Estimates from a network trained on simulations

Calculations on InSnCl5 in Immm with ML-r2SCAN + spin-orbit coupling yield a conduction-band spin splitting of 0 meV.
With ML-r2SCAN, we obtain for LaTaNbIr₂ in #119 a Poisson coefficient of 0.35.